Predictions of a model fitted to DFT (not calculations).

[ML-r2SCAN with HSE06's shift] glassy S₀.₅₆Te₀.₄₄ (remark: a learned potential made the glass; this method failed a lab check): predicted Tauc bandgap Eg = 0.79 eV
[ML-r2SCAN with HSE06's shift] glassy lanthanum zirconium calcium oxynitride (La₀.₈₂Zr₀.₁₁Ca₀.₀₇O₀.₅₃₆N₀.₆₅₆) (remark: a learned potential made the glass; this method failed a lab check): predicted Tauc bandgap Eg = 2.62 eV
[ML-r2SCAN with HSE06's shift] amorphous Si58N42 oxynitride with 45% N (remark: a learned potential made the glass; this method failed a lab check): predicted Tauc bandgap Eg = 4.19 eV
[ML-r2SCAN with HSE06's shift] glassy silicon hafnium oxynitride (Si₀.₈Hf₀.₂O₀.₄₁₂N₁.₀₅₉) (remark: a learned potential made the glass; this method failed a lab check): predicted Tauc bandgap Eg = 3.91 eV
[ML-r2SCAN with HSE06's shift] glassy La₀.₈₇Zr₀.₁₃Ox (remark: a learned potential made the glass; this method failed a lab check): predicted Tauc bandgap Eg = 4.97 eV
[ML-r2SCAN with HSE06's shift] glassy Ta₀.₄₈Ba₀.₃₄Ge₀.₁Ti₀.₀₈O₁.₉ (remark: a learned potential made the glass; this method failed a lab check): predicted Tauc bandgap Eg = 4.86 eV
[ML-r2SCAN with HSE06's shift] glassy Ta₀.₅₆Si₀.₁₈Ba₀.₁₅Y₀.₁₁O₂.₀₈ (remark: a learned potential made the glass; this method failed a lab check): predicted Tauc bandgap Eg = 4.96 eV
[ML-r2SCAN with HSE06's shift] glassy silicon calcium lanthanum oxynitride (Si₀.₆₁Ca₀.₂La₀.₁₉O₀.₆₉₈N₀.₆₇₁) (remark: a learned potential made the glass; this method failed a lab check): predicted Tauc bandgap Eg = 4.46 eV
[ML-r2SCAN with HSE06's shift] melt-quenched amorphous Si0.56B0.3Zr0.09Al0.05OxNy (N/(N+O) = 0.82) (remark: a learned potential made the glass; this method failed a lab check): predicted Tauc bandgap Eg = 3.63 eV
[ML-r2SCAN with HSE06's shift] amorphous Zn29Mg12Se59 (remark: a learned potential made the glass; this method failed a lab check): predicted Tauc bandgap Eg = 2.13 eV
[ML-r2SCAN with HSE06's shift] amorphous Mg65Ca19B16 oxide (remark: a learned potential made the glass; this method failed a lab check): predicted Tauc bandgap Eg = 4.79 eV
[ML-r2SCAN with HSE06's shift] glassy Te₀.₆₅Se₀.₂₇Ge₀.₀₈ (remark: a learned potential made the glass; this method failed a lab check): predicted Tauc bandgap Eg = 0.68 eV
[ML-r2SCAN with HSE06's shift] glassy Ta₀.₄₅Nb₀.₂₉Hf₀.₁₄Bi₀.₁₂O₂.₃₁ (remark: a learned potential made the glass; this method failed a lab check): predicted Tauc bandgap Eg = 4.27 eV
[ML-r2SCAN with HSE06's shift] glassy In₀.₆₁Ta₀.₁₈Sn₀.₁₅Zn₀.₀₆O₁.₇₃ (remark: a learned potential made the glass; this method failed a lab check): predicted Tauc bandgap Eg = 2.93 eV
[ML-r2SCAN with HSE06's shift] amorphous Sb55Se45 (remark: a learned potential made the glass; this method failed a lab check): predicted Tauc bandgap Eg = 0.68 eV
[ML-r2SCAN with HSE06's shift] glassy boron aluminum silicon oxynitride (B₀.₅₅Al₀.₃₇Si₀.₀₈O₁.₀₂₇N₀.₃₄₂) (remark: a learned potential made the glass; this method failed a lab check): predicted Tauc bandgap Eg = 5.50 eV
[ML-r2SCAN with HSE06's shift] glassy Se₀.₇₃W₀.₁₆Te₀.₁₁ (remark: a learned potential made the glass; this method failed a lab check): predicted Tauc bandgap Eg = 1.30 eV
[ML-r2SCAN with HSE06's shift] glassy silicon barium calcium oxynitride (Si₀.₅₆Ba₀.₃₁Ca₀.₁₃O₀.₈₆₃N₀.₄₆₅) (remark: a learned potential made the glass; this method failed a lab check): predicted Tauc bandgap Eg = 4.36 eV
[ML-r2SCAN with HSE06's shift] glassy Sn₀.₅₈Ge₀.₂₄Zr₀.₀₉Zn₀.₀₉O₁.₉₁ (remark: a learned potential made the glass; this method failed a lab check): predicted Tauc bandgap Eg = 2.83 eV
[ML-r2SCAN with HSE06's shift] glassy In₀.₄₄Ge₀.₃₆Sn₀.₁₃Se₀.₀₇ (remark: a learned potential made the glass; this method failed a lab check): predicted Tauc bandgap Eg = 0.27 eV
[ML-r2SCAN with HSE06's shift] amorphous W6S53Te41 (remark: a learned potential made the glass; this method failed a lab check): predicted Tauc bandgap Eg = 0.79 eV
[ML-r2SCAN with HSE06's shift] glassy LuBOx (Lu:B = 93:7) (remark: a learned potential made the glass; this method failed a lab check): predicted Tauc bandgap Eg = 5.03 eV
[ML-r2SCAN with HSE06's shift] glassy Ta₀.₆₅Si₀.₃₅O₂.₃₃ (remark: a learned potential made the glass; this method failed a lab check): predicted Tauc bandgap Eg = 4.93 eV
[ML-r2SCAN with HSE06's shift] glassy Ge₀.₃₉Sb₀.₃₃Se₀.₂₈ (remark: a learned potential made the glass; this method failed a lab check): predicted Tauc bandgap Eg = 0.34 eV
[ML-r2SCAN with HSE06's shift] glassy Ti₀.₇₅Y₀.₁₃Si₀.₀₈Ta₀.₀₄O₁.₉₆ (remark: a learned potential made the glass; this method failed a lab check): predicted Tauc bandgap Eg = 4.14 eV
[ML-r2SCAN with HSE06's shift] amorphous Zr51Hf31La14Si4 oxide (remark: a learned potential made the glass; this method failed a lab check): predicted Tauc bandgap Eg = 5.26 eV
[ML-r2SCAN with HSE06's shift] amorphous Pb59Zr27Sr14 oxide (remark: a learned potential made the glass; this method failed a lab check): predicted Tauc bandgap Eg = 2.82 eV
[ML-r2SCAN with HSE06's shift] glassy Hf₀.₅₈Ca₀.₂₇Mg₀.₀₉P₀.₀₆O₁.₆₇ (remark: a learned potential made the glass; this method failed a lab check): predicted Tauc bandgap Eg = 5.63 eV
[ML-r2SCAN with HSE06's shift] amorphous Hf66Al19Y15 oxide (remark: a learned potential made the glass; this method failed a lab check): predicted Tauc bandgap Eg = 5.59 eV
[ML-r2SCAN with HSE06's shift] amorphous Ga68Cr32 oxide (remark: a learned potential made the glass; this method failed a lab check): predicted Tauc bandgap Eg = 3.69 eV
[ML-r2SCAN with HSE06's shift] amorphous Si52Co23B20P5 oxide (remark: a learned potential made the glass; this method failed a lab check): predicted Tauc bandgap Eg = 5.01 eV
[ML-r2SCAN with HSE06's shift] glassy niobium hafnium oxynitride (Nb₀.₅₄Hf₀.₄₆O₂.₀₄N₀.₁₅₄) (remark: a learned potential made the glass; this method failed a lab check): predicted Tauc bandgap Eg = 3.86 eV